| Crystal | Symmetry | Case | Theory | Remark | Result |
|---|---|---|---|---|---|
| trigonal CsRh8 | P-3m1 | (0001) surface plane | ML-r2SCAN+rVV10 | - | E_vac − EF 2.0 eV |
| orthorhombic Mg2BN2Cl | Pnma | - | ML-r2SCAN | without LO-TO splitting | highest Γ-point phonon frequency 1869 1/cm |